Machine-learning estimates, not calculations

Task: estimate the surrogate r2SCAN+rVV10 result for an orthorhombic CrB(111)/rhombohedral MoB2(10-11) junction.
Answer: ideal work of separation 4.63 J/m^2

Task: estimate the surrogate r2SCAN+rVV10 result for a δ-Ni2Si(001)/rhombohedral BaSnF6(01-12) junction (remark: this method failed a lab check: work of separation).
Answer: ideal work of separation 0.76 J/m^2

Task: estimate the surrogate r2SCAN+rVV10 result for a D022 NbGa3(101)/fcc Pt(111) junction.
Answer: ideal work of separation 4.22 J/m^2

Q: What does surrogate r2SCAN+rVV10 give for a tetragonal AlGaAs2(112) [zincblende (110)]/orthorhombic SrHfO3(010) junction?
A: The ideal work of separation is 0.96 J/m^2.

Task: estimate the surrogate r2SCAN+rVV10 result for R3m NiS(11-20) on Pnma Cs2S(001) (remark: this method failed a lab check: work of separation).
Answer: ideal work of separation 0.64 J/m^2

Task: estimate the surrogate r2SCAN+rVV10 result for a monoclinic MgMoO4(110)/rhombohedral RbDyO2(10-11) junction.
Answer: ideal work of separation 0.58 J/m^2

Task: estimate the surrogate r2SCAN+rVV10 result for I41md NbP(103) on Pnma Ir3Si4(100).
Answer: ideal work of separation 2.5 J/m^2

Task: estimate the surrogate r2SCAN+rVV10 result for I41md NbP(001) on Fm-3m KBr(110) (remark: this method failed a lab check: work of separation).
Answer: ideal work of separation 0.73 J/m^2

Task: estimate the surrogate r2SCAN+rVV10 result for Fm-3m CoSi2(111) on P6/mmm ZrB2(10-11).
Answer: ideal work of separation 3.03 J/m^2

Task: estimate the surrogate r2SCAN+rVV10 result for an oP10-CrB4(100)/tetragonal Zr3Te(100) junction.
Answer: ideal work of separation 4.54 J/m^2

Q: What does surrogate r2SCAN+rVV10 give for an orthorhombic TiSi(210)/orthorhombic BeSiN2(010) junction (remark: this method failed a lab check: work of separation)?
A: The ideal work of separation is 2.01 J/m^2.

Task: estimate the surrogate r2SCAN+rVV10 result for Pm-3m Ca3SnO(100) on P-4m2 HgCdTe2(001) [zincblende (100)].
Answer: ideal work of separation 1.09 J/m^2

Task: estimate the surrogate r2SCAN+rVV10 result for a monoclinic Pt3Si(110)/hcp Er(0001) junction.
Answer: ideal work of separation 4.53 J/m^2

Q: What does surrogate r2SCAN+rVV10 give for a C15 NdPt2(110)/rhombohedral LiPb(01-12) junction?
A: The ideal work of separation is 1.95 J/m^2.

Q: What does surrogate r2SCAN+rVV10 give for a cubic SrTl(111)/trigonal CuScS2(11-20) junction (remark: this method failed a lab check: work of separation)?
A: The ideal work of separation is 1.12 J/m^2.

Q: What does surrogate r2SCAN+rVV10 give for Pm-3m TaIr3(110) on Pm-3m ZrIr3(111)?
A: The ideal work of separation is 4.87 J/m^2.